Surrogate-model predictions

Within ML-HSE, a complex of phosphorus at the tin position and tungsten at the tin position in tetragonal rutile SnO2 (remark: shallow levels aren't counted) is found to have a (2+/+) charge transition level above the VBM of 2.49 eV. Oxygen-vacancy-assisted migration of oxygen-site fluorine in TiO2 (P42/mnm) (rutile, charge state +3) was studied in ML-predicted r²SCAN, where its migration barrier equals 1.1 eV. A complex of tin at the silicon position and nickel at an interstitial site in zircon-type HfSiO4 was studied in ML-predicted HSE (remark: shallow levels aren't counted), where its (3+/2+) charge transition level above the VBM equals 0.76 eV. Within surrogate HSE, Be on Sn's site next to S on O's site in alpha-SnO (P4/nmm) is found to have a binding energy Eb for neutral pair from neutral constituents (energy cost of separating the pair) of 0.51 eV. Within estimated HSE, a complex of sulfur at the nitrogen position and nickel at an interstitial site in GaN (remark: shallow levels aren't counted) is found to have a (3+/2+) charge transition level above the VBM of 0.23 eV. Within estimated HSE, a complex of cadmium at the boron position and lithium at the boron position in cubic BAs (F-43m) (remark: shallow levels aren't counted) is found to have a (-/2-) charge transition level above the VBM of 1 eV. Within ML-HSE, a complex of sulfur at the oxygen position and strontium at the zinc position in InGaZnO4 (P2/m) (ordered alloy structure) is found to have a binding energy Eb for (S_O–Sr_Zn) (q = +2) formed from S_O (q = +2) + Sr_Zn (q = 0) (energy cost of separating the pair) of 0.39 eV. A complex of calcium at the gallium position and silicon at the arsenic position in GaAs was studied in surrogate HSE, where its binding energy Eb for (Ca_Ga–Si_As) (q = -2) formed from Ca_Ga (q = -1) + Si_As (q = -1) (energy cost of separating the pair) equals -0.67 eV. Within ML-estimated HSE, a complex of barium at the hafnium position and copper at the hafnium position in monoclinic HfO2 (remark: shallow levels aren't counted) is found to have a (4-/5-) charge transition level above the VBM of 3.79 eV. A complex of phosphorus at the sulfur position and chlorine at an interstitial site in zinc-blende ZnS (F-43m) was studied in ML-estimated HSE (remark: shallow levels aren't counted), where its (0/2-) charge transition level above the VBM equals 1.83 eV. A complex of carbon at the scandium position and vanadium at an interstitial site in cubic Sc2O3 was studied in ML-predicted HSE (remark: shallow levels aren't counted), where its (3+/2+) charge transition level above the VBM equals 2.77 eV. A complex of a substitutional tin atom and vanadium at an interstitial site in Si was studied in estimated HSE, where its binding energy Eb for (Sn_Si–vanadium_i) (q = +1) formed from Sn_Si (q = 0) + vanadium_i (q = +1) (energy cost of separating the pair) equals 0.17 eV. Within surrogate HSE, a complex of arsenic at the oxygen position and arsenic at the silicon position in alpha-quartz SiO2 (P3221) is found to have a binding energy Eb for (As_O–As_Si) (q = +2) formed from As_O (q = +1) + As_Si (q = +1) (energy cost of separating the pair) of 0.57 eV. A complex of aluminum at the silicon position and nitrogen at an interstitial site in 4H-SiC was studied in ML-HSE (remark: shallow levels aren't counted), where its (-/2-) charge transition level above the VBM equals 2.65 eV. Within ML-HSE, a complex of nitrogen at the oxygen position and scandium at the beryllium position in α-BeO (remark: shallow levels aren't counted) is found to have a (2+/+) charge transition level above the VBM of 0.64 eV. Within ML-HSE, a complex of potassium at the aluminum position and an oxygen interstitial in alpha-Al2O3 is found to have a binding energy Eb for Fermi energy at the valence band edge (energy cost of separating the pair) of 0.86 eV. Within ML-estimated HSE, a complex of phosphorus at the germanium position and sodium at an interstitial site in α-quartz GeO2 (P3121) is found to have a binding energy Eb for (P_Ge–Na_i) (q = 0) formed from P_Ge (q = +1) + Na_i (q = -1) (energy cost of separating the pair) of 1.74 eV. Within ML-estimated HSE, Sn on Al's site next to interstitial Li in wurtzite AlN (P63mc) is found to have a binding energy Eb for Fermi energy at mid-gap (energy cost of separating the pair) of -0.5 eV. A complex of arsenic at the zirconium position and lutetium at the zirconium position in baddeleyite (ZrO2) was studied in ML-predicted HSE (remark: shallow levels aren't counted), where its (0/2-) charge transition level above the VBM equals 3.36 eV. Within surrogate HSE, a complex of arsenic at the gallium position and manganese at an interstitial site in GaP is found to have a binding energy Eb for (As_Ga–Mn_i) (q = +1) formed from As_Ga (q = 0) + Mn_i (q = +1) (energy cost of separating the pair) of 0.9 eV. Within estimated HSE, a complex of a substitutional beryllium atom and beryllium at an interstitial site in diamond (C) (remark: shallow levels aren't counted) is found to have a (+/0) charge transition level above the VBM of 0.62 eV. Ge migration by the interstitial mechanism in MgO (Fm-3m) (rock-salt, charge -2) was studied in estimated r²SCAN, where its migration barrier equals 1.2 eV. Within ML-HSE, N on O's site next to S on O's site in bixbyite In2O3 (Ia-3) (remark: shallow levels aren't counted) is found to have a (3+/+) charge transition level above the VBM of 1.49 eV. A complex of molybdenum at the gallium position and a gallium-site vacancy in beta-Ga2O3 (C2/m) was studied in surrogate HSE, where its binding energy Eb for (Mo_Ga–V_Ga) (q = +1) formed from Mo_Ga (q = +2) + V_Ga (q = -1) (energy cost of separating the pair) equals 2.12 eV.